amorphous Al64B22Na8Ti6 oxide | ML-r2SCAN+rVV10 (remark: a learned potential made the glass) | energy of formation -3.0 eV per atom
triclinic Li₂Zn₃Cd₃Hg₇S₁₄ (No. 2) | ML-r2SCAN+rVV10 (remark: without LO-TO splitting) | highest phonon wavenumber at q = 0 (without LO–TO splitting) 372 cm-1